Estimates from a network trained on simulations for real and hypothetical materials.

Task: estimate the ML-r2SCAN+rVV10 result for a film of Pt(001) on NbO(110) (niobium monoxide type) (remark: this method failed a lab check).
Answer: work of separation 4.19 J/m²

Q: What does ML-r2SCAN+rVV10 give for a film of Pt₃Sn(111) on Al-terminated LiAlO₂(101) (γ-LiAlO2 type) (remark: this method failed a lab check)?
A: The work of separation is 1.50 J/m².

Q: What does ML-r2SCAN+rVV10 give for a film of CoAl(110) on Li₂SiO₃(100) (lithium metasilicate type) (remark: this method failed a lab check)?
A: The work of separation is 0.46 J/m².

Task: estimate the ML-r2SCAN+rVV10 result for a film of Co(0001) on Ta₂C(0001) (anti-CdI2 type) (remark: this method failed a lab check).
Answer: work of separation 5.37 J/m²

Q: What does ML-r2SCAN+rVV10 give for Pd(001) on NaTaO3(010) (orthorhombic perovskite structure) (remark: this method failed a lab check)?
A: The work of separation is 0.80 J/m².

Task: estimate the ML-r2SCAN+rVV10 result for a film of CuAu(101) on PtCoO₂(112̄0) (delafossite type) (remark: this method failed a lab check).
Answer: work of separation 2.01 J/m²

Q: What does ML-r2SCAN+rVV10 give for a film of Re(0001) on Sr-terminated SrVO₃(001) (cubic perovskite type) (remark: this method failed a lab check)?
A: The work of separation is 1.13 J/m².

Q: What does ML-r2SCAN+rVV10 give for a film of Bi(0001) on Mo₂C(101) (ζ-Fe2N type) (remark: this method failed a lab check)?
A: The work of separation is 1.73 J/m².

Task: estimate the ML-r2SCAN+rVV10 result for a film of TiN(001) on NiSi₂(111) (fluorite type) (remark: this method failed a lab check).
Answer: work of separation 1.54 J/m²

Q: What does ML-r2SCAN+rVV10 give for Zn(0001) on SrMoO4(112) (scheelite structure) (remark: this method failed a lab check)?
A: The work of separation is 0.46 J/m².

Task: estimate the ML-r2SCAN+rVV10 result for a film of Pt(111) on Ta-terminated Ta₂AlC(0001) (211 MAX type) (remark: this method failed a lab check).
Answer: work of separation 6.17 J/m²

Q: What does ML-r2SCAN+rVV10 give for Al(001) on LaInO3(010) (orthorhombic perovskite structure) (remark: this method failed a lab check)?
A: The work of separation is 2.63 J/m².

Q: What does ML-r2SCAN+rVV10 give for a film of Zn(0001) on MoB₂(101̄4) (rhombohedral MoB₂ type) (remark: this method failed a lab check)?
A: The work of separation is 2.09 J/m².

Task: estimate the ML-r2SCAN+rVV10 result for a film of K(110) on Ga-terminated Ti₂GaC(0001) (211 MAX type) (remark: this method failed a lab check).
Answer: work of separation 1.03 J/m²

Q: What does ML-r2SCAN+rVV10 give for Fe(110) on Sr-ended SrHfO3(010) (orthorhombic perovskite structure) (remark: this method failed a lab check)?
A: The work of separation is 1.24 J/m².

Q: What does ML-r2SCAN+rVV10 give for a film of Pd(001) on BeO(101̄0) (wurtzite type) (remark: this method failed a lab check)?
A: The work of separation is 0.93 J/m².

Task: estimate the ML-r2SCAN+rVV10 result for a film of Mg(0001) on B-terminated YB₂(0001) (aluminium diboride type) (remark: this method failed a lab check).
Answer: work of separation 3.91 J/m²

Task: estimate the ML-r2SCAN+rVV10 result for a film of Nb(110) on Al-terminated AlB₂(101̄4) (aluminium diboride type) (remark: this method failed a lab check).
Answer: work of separation 3.81 J/m²

Q: What does ML-r2SCAN+rVV10 give for a film of In(101) on ZnTiO₃(0001) (ilmenite type) (remark: this method failed a lab check)?
A: The work of separation is 0.82 J/m².

Task: estimate the ML-r2SCAN+rVV10 result for a film of Os(0001) on Ti₅Si₃(101̄0) (Mn5Si3 type) (remark: this method failed a lab check).
Answer: work of separation 5.09 J/m²

Q: What does ML-r2SCAN+rVV10 give for a film of Re(0001) on N-terminated Ti₃AlN(001) (antiperovskite type) (remark: this method failed a lab check)?
A: The work of separation is 3.80 J/m².

Q: What does ML-r2SCAN+rVV10 give for a film of Ag(111) on Nb-terminated NbB₂(0001) (aluminium diboride type) (remark: this method failed a lab check)?
A: The work of separation is 3.26 J/m².

Task: estimate the ML-r2SCAN+rVV10 result for a film of TiN(001) on BaWO₄(001) (scheelite type) (remark: this method failed a lab check).
Answer: work of separation 0.73 J/m²

Task: estimate the ML-r2SCAN+rVV10 result for a film of Al(111) on Si-terminated Mo₃Si(110) (A15 type) (remark: this method failed a lab check).
Answer: work of separation 2.80 J/m²